Rough figures, taken from calculations and perturbed at random

N on the O sublattice paired with the F_O substitutional defect at nearest-neighbour distance in hafnon, HfSiO4 was studied in approximate HSE06, where its binding energy (positive if they attract) (F_O(+1) + N_O(+1) → F_O–N_O(+2)) equals -0.22 eV. Within approximate HSE06, Lu at a site normally held by Hf in the first coordination shell of Ca substituting for Hf in monoclinic HfO2 is found to have a Fermi-level-dependent binding energy at the conduction band's bottom of -0.36 eV. N on O's site next to Sr on Zr's site in monoclinic ZrO2 was studied in approximate HSE06, where its energy released by the reaction N_O(+1) + Sr_Zr(-2) → N_O–Sr_Zr(-1) equals 1.23 eV. Within approximate HSE06, Be on Ga's site next to Mg on Ga's site in β-Ga2O3 is found to have a binding energy (Fermi level at the conduction band's bottom) of -0.24 eV. In at a site normally held by Si in the first coordination shell of the Pt_Si substitutional defect in diamond cubic Si was studied in approximate HSE06, where its fixed-charge binding energy (q = 0) equals 1.57 eV. Hf on Si's site next to a vacancy of O in alpha-quartz SiO2 (P3221) was studied in approximate HSE06, where its defect-pair binding energy for Hf_Si(0) + v_O(0) → Hf_Si–v_O(0) equals 0.53 eV. A single Mn atom replacing Ga directly beside As on the N sublattice in wurtzite GaN (P63mc) was studied in approximate HSE06, where its binding energy (positive if they attract) (Fermi level at the valence band's top) equals 1.05 eV. A complex of F in place of one O atom and Y on the Al site in alpha-Al2O3 was studied in approximate HSE06 (remark: some electrons of F_O–Y_Al(-2) may be the host's own), where its binding energy (positive if they attract) (Fermi level at the conduction band's bottom) equals 1.8 eV. O on C's site next to O on C's site in 4H-SiC was studied in approximate HSE06, where its energy lowering upon pairing, O_C(0) + O_C(0) → O_C–O_C(0) equals 1.06 eV. Within approximate HSE06, Ti on Al's site next to Zr on Al's site in wurtzite AlN is found to have a binding energy (positive if they attract) (Ti_Al(-1) + Zr_Al(-1) → Ti_Al–Zr_Al(-2)) of 0.96 eV.